Rough figures, taken from calculations and perturbed at random

V_O-mediated C_O diffusion in rutile SnO2 (neutral charge state, unpaired electrons: 2) was studied in approximate r2SCAN (remark: At the lowest form or the saddle a carrier is only weakly bound, and spreads over much of the supercell), where its migration barrier height along [0 0 1] equals 2.5 eV. Ni hopping between interstitial positions in wurtzite BeO (2+ charge state, unpaired electrons: 2) was studied in approximate HSE06, where its E_mig within the (0 0 1) plane equals 1.26 eV. Within approximate r2SCAN, V_Ga-mediated Fe_Ga diffusion in wurtzite GaN (3- charge state, unpaired electrons: 5) is found to have an E_mig within the (0 0 1) plane of 1.81 eV. Within approximate HSE06, Ge hopping between interstitial positions in zinc-blende ZnSe (neutral charge state) is found to have a migration barrier for 3D percolation of 0.32 eV. B migration by the interstitial mechanism in ZrO2 in P42/nmc (tetragonal, charge +3) was studied in approximate r2SCAN (remark: With this defect the whole of the smaller supercell can distort from the tetragonal structure, and fall in r2SCAN by 0.2 eV), where its E_mig within the (0 0 1) plane equals 0.51 eV. Cu hopping between interstitial positions in ordered ferroelectric Hf0.5Zr0.5O2 (2+ charge state, unpaired electrons: 1) was studied in approximate HSE06, where its migration barrier height along [1 0 0] equals 2.43 eV. Mo migration by the interstitial mechanism in Y3Al5O12 in Ia-3d (garnet, charge +2, unpaired electrons: 2) was studied in approximate r2SCAN, where its migration barrier for 3D percolation equals 1.44 eV.